Calculated results with some random noise added

Compound & Case & Theory & Remark & (3-/-) thermodynamic transition level above the valence band edge [eV] \\
\hline
monoclinic hafnium oxide & pair made of a hafnium vacancy defect and a lithium interstitial defect & approximate HSE06 & the atom fills the vacancy & 1.73 \\